Estimates from a network trained on simulations for possibly hypothetical materials (not calculations).

Ibam Na3AgO2(110) on I4/mmm La2O2Te(103) | ML-r²SCAN+rVV10 (remark: this method failed a lab check) | interfacial work of separation 1.01 J/m²
Hf0.74Sr0.14B0.12O0.4N0.933 glass | ML-r²SCAN with HSE06's shift (remark: a learned potential made the glass; this method failed a lab check) | estimated band gap energy by the Tauc method 3.01 eV
orthorhombic Ga2C [Cmcm, orthorhombic], (100) slab | ML-r2SCAN | surface energy per unit area 0.73 J/m²
amorphous Si31S69 | ML-r²SCAN+rVV10 (remark: a learned potential made the glass) | per-atom formation energy -0.60 eV per atom
triclinic Si20S39 [P1, triclinic] | ML-r²SCAN and r²SCAN+rVV10 | static dielectric constant κ 6.36
monoclinic Ta3Tl4PO12 [P21/m, monoclinic] | ML-r2SCAN | static dielectric constant κ 55.6
famatinite-type Cu3AsSe4, (102) slab | an ML model of the study of adsorption in HSE06+D4 (starting from r²SCAN's structures) | HSE06+D4 adsorption energy of hydrogen -0.39 eV
Cu(001) on BeO(10−10) (wurtzite structure) | ML-r²SCAN+rVV10 (remark: this method failed a lab check) | interfacial work of separation 0.71 J/m²